Machine-learning estimates, not calculations

{"compound": "rutile GeO2", "space_group": "P42/mnm", "system": "nearest-neighbor pair of Sc at a Ge site and Ca at a Ge site", "method": "ML-HSE06", "binding energy for Ca_Ge(0) + Sc_Ge(-1) → Ca_Ge–Sc_Ge(-1) [eV]": 0.54}
{"compound": "BN", "system": "interstitial Pd atom carrying total charge +1, hexagonal", "method": "ML-predicted HSE06", "activation energy for migration [eV]": 0.22}
{"compound": "wurtzite ZnO", "space_group": "P63mc", "system": "complex of C at a Zn site and an O vacancy", "method": "ML-estimated HSE06", "binding energy, neutral complex from neutral partners [eV]": 0.91}
{"compound": "rutile TiO2", "space_group": "P42/mnm", "system": "complex of a Ga atom occupying a Ti site and interstitial Li", "method": "ML-HSE06", "neutral binding energy [eV]": 3.24}
{"compound": "monoclinic ZrO2", "system": "Li interstitial as a nearest neighbour of one Co atom in an interstitial position", "method": "ML-predicted HSE06", "remark": "shallow levels aren't counted", "transition level below conduction band (+4/+3) [eV]": 4.12}
{"compound": "bixbyite Sc2O3", "system": "first-neighbour pair formed by In substituting for Sc and Mg at a site normally held by Sc", "method": "estimated HSE06", "remark": "shallow levels aren't counted", "ε(+1/0) referenced to the valence band edge [eV]": 0.62}
{"compound": "Si2N2O", "space_group": "Cmc21", "system": "C replacing a N atom next to an extra, interstitial Cu atom", "method": "ML-estimated HSE06", "remark": "shallow levels aren't counted", "ε(0/-2) referenced to the valence band edge [eV]": 5.66}
{"compound": "diamond", "system": "Se interstitial in the +1 charge state", "method": "ML-estimated HSE06", "diffusion barrier [eV]": 5.07}